Machine-learning estimates, not calculations

Calculations on InVO<sub>4</sub>(011) [Cmcm] on a BiOBr(001) [P4/nmm] substrate with ML-estimated r²SCAN+rVV10 yield a work per unit area to separate the interface into two free surfaces of 0.31 J/m2.
Calculations on ScGe(010) [Cmcm] on a CoGe(100) [C2/m] substrate with ML-estimated r²SCAN+rVV10 yield a work per unit area to separate the interface into two free surfaces of 2.67 J/m2.
Calculations on FePt(100) [P4/mmm] on a Ru(0001) [P6<sub>3</sub>/mmc] substrate with ML-estimated r²SCAN+rVV10 yield a work per unit area to separate the interface into two free surfaces of 4.55 J/m2.
Calculations on Ce(001) on NaCl(110) (rock salt structure) with ML-estimated r²SCAN+rVV10 (remark: this method failed a lab check: a work of adhesion's change between two substrates) yield a reversible work per unit area to separate the interface into two free surfaces of 0.64 J/m2.
Calculations on I-43m Ca4Al6O13(100) on I-42d CuAlTe2(001) with ML-estimated r²SCAN+rVV10 yield a work per unit area to separate the interface into two free surfaces of 1.12 J/m2.
With ML-estimated r²SCAN+rVV10, we obtain for Rb2PtCl6(100)/ScNbO4(010) a work per unit area to separate the interface into two free surfaces of 0.33 J/m2.
With ML-estimated r²SCAN+rVV10, we obtain for CdS(11-20) [P6<sub>3</sub>mc] on a PbSe(100) [Fm-3m] substrate a work per unit area to separate the interface into two free surfaces of 0.38 J/m2.
Calculations on AgBr(110) [Fm-3m] on an AlF<sub>3</sub>(10-14) [R-3c] substrate with ML-estimated r²SCAN+rVV10 yield a work per unit area to separate the interface into two free surfaces of 0.46 J/m2.
Calculations on LuIr<sub>2</sub>(100) [Fd-3m] on a Bi<sub>2</sub>Te<sub>3</sub>(0001) [R-3m] substrate with ML-estimated r²SCAN+rVV10 (remark: this method failed a lab check: work of separation) yield a work per unit area to separate the interface into two free surfaces of 1.74 J/m2.
Calculations on Pd(001) on a CoSi(110) substrate with ML-estimated r²SCAN+rVV10 (remark: this method has passed no lab check, and failed one on pairs that react) yield a reversible work per unit area to separate the interface into two free surfaces of 3.92 J/m2.
With ML-estimated r²SCAN+rVV10, we obtain for MgS(100) [Fm-3m] on a BaGeF<sub>6</sub>(01-12) [R-3m] substrate a work per unit area to separate the interface into two free surfaces of 0.48 J/m2.
With ML-estimated r²SCAN+rVV10, we obtain for As<sub>2</sub>Te<sub>3</sub>(001) [C2/m] on a Bi<sub>2</sub>Te<sub>2</sub>Se(0001) [R-3m] substrate a work per unit area to separate the interface into two free surfaces of 0.29 J/m2.
Calculations on ScSb(100) [Fm-3m] on a SmRh(111) [Pm-3m] substrate with ML-estimated r²SCAN+rVV10 yield a work per unit area to separate the interface into two free surfaces of 2.09 J/m2.
Calculations on Zr<sub>3</sub>Ge(100) [P4<sub>2</sub>/n] on a MoN(10-10) [P6<sub>3</sub>mc] substrate with ML-estimated r²SCAN+rVV10 yield a work per unit area to separate the interface into two free surfaces of 3.81 J/m2.
Calculations on HfO<sub>2</sub>(100) [P4<sub>2</sub>/nmc] on a K<sub>3</sub>OI(100) [Pm-3m] substrate with ML-estimated r²SCAN+rVV10 yield a work per unit area to separate the interface into two free surfaces of 1.68 J/m2.
Calculations on CsCuO(110) [Cmcm] on an YPO<sub>4</sub>(100) [I4<sub>1</sub>/amd] substrate with ML-estimated r²SCAN+rVV10 yield a work per unit area to separate the interface into two free surfaces of 0.34 J/m2.
Calculations on Ni(001) on TiC(110) (rock salt structure) with ML-estimated r²SCAN+rVV10 (remark: this method has passed no lab check, and failed one on pairs that react) yield a reversible work per unit area to separate the interface into two free surfaces of 4.98 J/m2.
Calculations on Ag(110) [Fm-3m] on a NbSb<sub>2</sub>(20-1) [C2/m] substrate with ML-estimated r²SCAN+rVV10 yield a work per unit area to separate the interface into two free surfaces of 1.59 J/m2.
Calculations on TiGa<sub>3</sub>(001) [I4/mmm] on a ScGe<sub>2</sub>(001) [Cmcm] substrate with ML-estimated r²SCAN+rVV10 yield a work per unit area to separate the interface into two free surfaces of 2.67 J/m2.
With ML-estimated r²SCAN+rVV10, we obtain for P-6m2 WC(11-20) on Cmcm Nb2B3(010) a work per unit area to separate the interface into two free surfaces of 4.28 J/m2.
Calculations on Tm(0001) [P6<sub>3</sub>/mmc] on a Ba<sub>2</sub>ZrO<sub>4</sub>(001) [I4/mmm] substrate with ML-estimated r²SCAN+rVV10 (remark: this method failed a lab check: work of separation) yield a work per unit area to separate the interface into two free surfaces of 1.46 J/m2.
Calculations on WC(10-10) [P-6m2] on a RbLuO<sub>2</sub>(0001) [R-3m] substrate with ML-estimated r²SCAN+rVV10 (remark: this method failed a lab check: work of separation) yield a work per unit area to separate the interface into two free surfaces of 0.69 J/m2.
With ML-estimated r²SCAN+rVV10, we obtain for P-62m Pd2Si(11-21) on P63/mmc AgCoO2(0001) (remark: this method failed a lab check: work of separation) a work per unit area to separate the interface into two free surfaces of 2.32 J/m2.
With ML-estimated r²SCAN+rVV10, we obtain for InN(11-20) [P6<sub>3</sub>mc] on a BaSnO<sub>3</sub>(110) [Pm-3m] substrate a work per unit area to separate the interface into two free surfaces of 1.53 J/m2.